Calculated results with some random noise added

approximate HSE06 predicts that the C_B-H_i pair in cubic BN has a stabilization energy of the pair in C_B(-1) + H_i(-1) → C_B–H_i(-2) of 2.34 eV. approximate HSE06 gives Al replacing a Ga atom next to a Ga vacancy in wurtzite GaN a Fermi-level-dependent binding energy at the valence band's top of -0.05 eV. approximate HSE06 predicts that the P_Si-N_i complex in 4H-SiC [P63mc] (remark: N_i can rearrange into a lower defect) has a complex binding energy, P_Si(+1) + N_i(+1) → P_Si–N_i(+2) of -0.11 eV. approximate HSE06 predicts that Al substituting for Hf as a nearest neighbour of substitutional Sr on the Hf site in HfZrO4 [Pc] (an ordered alloy) (remark: the host may rearrange around Al_Hf–Sr_Hf(0)) has a binding energy, neutral complex from neutral partners of 1.06 eV.